Properties predicted by machine learning for real and hypothetical materials (not simulated directly).

We ran ML-r2SCAN+rVV10 with HSE06 band edges on a film of cubic C(111) on rhombohedral Al2O3(0001) and found that its valence band offset Ev(film) − Ev(substrate) is 0.52 eV. When I4/mmm Ca4Sb2O(001) on Cmc21 SrBi2Ta2O9(100) is calculated with ML-r2SCAN+rVV10 with HSE06 band edges, the valence band offset Ev(film) − Ev(substrate) is 3.15 eV. We ran ML-r2SCAN+rVV10 with HSE06 band edges on Pnma CaTiO3(010) on C2/m Ca3V2O8(100) and found that its valence band offset Ev(film) − Ev(substrate) is 0.33 eV. We ran ML-r2SCAN+rVV10 with HSE06 band edges on a film of CuInSe2(101) on Sr2Nb2O7(010) and found that its valence band offset Ev(film) − Ev(substrate) is 2.62 eV. When P63/mmc CuAlO2(10-10) on Fm-3m RbBr(100) is calculated with ML-r2SCAN+rVV10 with HSE06 band edges, the valence band offset Ev(film) − Ev(substrate) is 1.06 eV. We ran ML-r2SCAN+rVV10 with HSE06 band edges on a film of MgCl2(0001) on CaHBr(001) and found that its valence band offset Ev(film) − Ev(substrate) is -1.76 eV. When a film of NaErS2(0001) on Ba3P14(011) is calculated with ML-r2SCAN+rVV10 with HSE06 band edges (remark: 4f levels left out), the valence band offset Ev(film) − Ev(substrate) is 0.23 eV. We ran ML-r2SCAN+rVV10 with HSE06 band edges on Fm-3m SrSe(100) on Fm-3m RbH(100) and found that its valence band offset Ev(film) − Ev(substrate) is 0.90 eV. We ran ML-r2SCAN+rVV10 with HSE06 band edges on a film of hexagonal CdS(0001)B on monoclinic HfZrO4(001) [ferroelectric hafnia (100)] and found that its valence band offset Ev(film) − Ev(substrate) is 2.07 eV. When a film of InSb(100) on Ba2ZnBi2(110) is calculated with ML-r2SCAN+rVV10 with HSE06 band edges, the valence band offset Ev(film) − Ev(substrate) is -0.38 eV. When a film of orthorhombic CsPbBr3(010) on CaZrO3(010) is calculated with ML-r2SCAN+rVV10 with HSE06 band edges, the valence band offset Ev(film) − Ev(substrate) is 2.55 eV. When a film of KCuO2(010) on trigonal Si3N4(10-10) is calculated with ML-r2SCAN+rVV10 with HSE06 band edges, the valence band offset Ev(film) − Ev(substrate) is -1.21 eV. When Pbcm CaNb2O4(010) on P63/mmc MoTe2(0001) is calculated with ML-r2SCAN+rVV10 with HSE06 band edges, the valence band offset Ev(film) − Ev(substrate) is 0.90 eV. We ran ML-r2SCAN+rVV10 with HSE06 band edges on F-43m BN(110) on I4/mcm RbN3(001) and found that its valence band offset Ev(film) − Ev(substrate) is -0.08 eV. When P4/nmm BaHI(001) on F-43m BP(100) is calculated with ML-r2SCAN+rVV10 with HSE06 band edges, the valence band offset Ev(film) − Ev(substrate) is -0.17 eV. We ran ML-r2SCAN+rVV10 with HSE06 band edges on a film of RuGa2(010) on trigonal SiO2(10-10), lattice match 3 and found that its valence band offset Ev(film) − Ev(substrate) is 4.30 eV.